About these data: all values are estimated by a machine-learned model of the named method and are neither calculated nor measured. Some random noise has been added.

In estimated HSE06, the pairing energy (neutral defects, energy released on pairing) associated with the vacancy-Sc pair (Vac(Si)–Sc(Si)) in diamond cubic silicon (Fd-3m) is about 3.6 eV.
The total vacancy-dopant binding energy obtained with estimated HSE06 for the SnAs2V complex in α-Ge (remark: all defects neutral) is 3.6 eV.
The estimated HSE06 pair binding energy (neutral pair from neutral constituents, energy cost of separating the pair) for the Mn–vacancy pair (V_Si–Mn_Si) in silicon is about 2.2 eV.
Next is a pair made of a hydrogen atom occupying a germanium lattice site and a tantalum atom occupying a silicon lattice site in zinc-blende SiGe (an ordered alloy), where estimated HSE06 puts the E_bind for neutral pair from neutral constituents (positive if bound) at 2.7 eV.
The estimated HSE06 prediction for the total vacancy-dopant binding energy of a complex of one vacancy and two N and two Si on adjoining lattice sites in Ge (remark: all defects neutral) is 3.4 eV.
Going by estimated HSE06, the E_bind (neutral defects, positive if bound) for a vacancy of Si next to interstitial Au in zinc-blende SiGe (F-43m, an ordered alloy) should be about 3.8 eV.
For the stepwise interstitial binding energy for interstitial Na trapped by the vacancy-centred B3V cluster in diamond-cubic Ge (remark: all defects neutral), the estimated HSE06 value is 2.8 eV.
Density functional theory with estimated HSE06 puts the binding energy (positive if they attract) (between neutral defects) for tungsten at a substitutional site paired with zirconium at an interstitial site in diamond-cubic germanium (Fd-3m) at 2.1 eV.
In estimated HSE06, the interstitial trapping energy associated with a cluster of three S substituted next to a vacancy in diamond cubic Si (Fd-3m) after capturing one Cr atom in an interstitial position (remark: all defects neutral) is 1.5 eV.
In the case of interstitial Zn adjacent to interstitial H in α-Ge, the association energy (neutral defects, energy released on pairing) from estimated HSE06 is 1.3 eV.
Estimated HSE06 binding energy (energy released on pairing) for neutral pair from neutral constituents for a complex of a substitutional Hf impurity at the Ge site and the Cr interstitial in zinc-blende SiGe (chemically ordered alloy): 1.5 eV.
